| Formula | Space group | Method | Result |
|---|---|---|---|
| LiAl3O4 | P21/c | ML-HSE06 | reflectance R (hν < Eg) 0.077 |
| HfNiIrGa | F-43m, #216 | ML-r2SCAN | mass density 14.0 g cm⁻³ |